{"compound": "B6Ta2V3", "space_group": "Cmmm, No. 65", "method": "ML-r²SCAN", "shear modulus [GPa]": 237}
{"compound": "amorphous zinc-germanium-arsenic (5 at.% Zn, 55 at.% Ge and 40 at.% As)", "method": "ML-r2SCAN+rVV10", "remark": "a learned potential made the glass", "formation energy [eV/atom]": 0.1}